These calculated values have been blurred a little, so none is exact

Calculations on the O_N-H_i pair in wurtzite AlN with approximate HSE06 yield a fixed-charge binding energy for O_N(+1) + H_i(-1) → O_N–H_i(0) of 1.3 eV. Calculations on a complex of B at a site normally held by Ga and Be at a site normally held by Ga at nearest-neighbour separation in wurtzite GaN with approximate HSE06 yield a (0/-1) level measured from the valence band maximum of 1.57 eV. With approximate HSE06 hybrid DFT, we obtain for a pair made of a vanadium dopant on a Si site and an Al dopant on a Si site in 4H-carborundum a pairing energy (positive = bound) for neutral pair from neutral constituents of 1.4 eV. Calculations on the Mg_Hf-F_i pair in monoclinic HfO2 (P21/c) with approximate HSE06 (remark: Mg_Hf–F_i can rearrange into a lower defect; F_i can rearrange into a lower defect) yield a binding energy evaluated at the conduction band's bottom of -0.23 eV.